{"formula": "Sc₁₅Ru₈NiPt₇Si", "sg": "Cm, monoclinic", "xc": "ML-PBEsol", "N(EF) [per eV per atom]": 0.334}
{"formula": "La₃Y₂Si₅", "sg": "P6₃/mmc, hexagonal", "xc": "ML-r2SCAN", "N(EF) [per eV per atom]": 0.487}
{"formula": "Zr₂Ti₂Ga₃Co", "sg": "C222₁, orthorhombic", "xc": "ML-r2SCAN", "N(EF) [per eV per atom]": 0.63}
{"formula": "Mg₃Hg₈SbF₄₈", "sg": "P-1, triclinic", "xc": "ML-r2SCAN+U+rVV10", "N(EF) [per eV per atom]": 0.315}
{"formula": "AcTh₃Ru₄", "sg": "P2₁/m, monoclinic", "xc": "ML-r2SCAN", "N(EF) [per eV per atom]": 0.563}
{"formula": "LaRu2In2B", "sg": "P4/mmm", "xc": "ML-r2SCAN", "N(EF) [per eV per atom]": 0.277}
{"formula": "Ti₃Pt₂Al", "sg": "Pmma, orthorhombic", "xc": "ML-r2SCAN", "N(EF) [per eV per atom]": 0.523}
{"formula": "CaNi4Cu8", "sg": "I4/mmm", "xc": "ML-r2SCAN", "N(EF) [per eV per atom]": 0.511}
{"formula": "Hg₇Sc₃₂WSe₂₄", "sg": "P1, triclinic", "xc": "ML-r2SCAN+rVV10", "N(EF) [per eV per atom]": 0.410}
{"formula": "YAl₂Sb", "sg": "Cmcm, orthorhombic", "xc": "ML-r2SCAN+rVV10", "N(EF) [per eV per atom]": 0.287}
{"formula": "CaC₂Mn₃", "sg": "P4/mmm, tetragonal", "xc": "ML-r2SCAN", "N(EF) [per eV per atom]": 0.387}
{"formula": "Zr₂Mg₂C₃", "sg": "R-3m, rhombohedral", "xc": "ML-r2SCAN", "N(EF) [per eV per atom]": 0.170}
{"formula": "WMo₂Ta", "sg": "P4mm, tetragonal", "xc": "ML-r2SCAN", "N(EF) [per eV per atom]": 0.413}
{"formula": "VMnRuGe", "sg": "Pmm2, orthorhombic", "xc": "ML-r2SCAN", "N(EF) [per eV per atom]": 0.326}
{"formula": "ErSi₂", "sg": "P6/mmm, hexagonal", "xc": "ML-PBEsol", "N(EF) [per eV per atom]": 0.466}
{"formula": "In₈B₃Mo₄N₉", "sg": "P6₃mc, hexagonal", "xc": "ML-r2SCAN", "N(EF) [per eV per atom]": 0.187}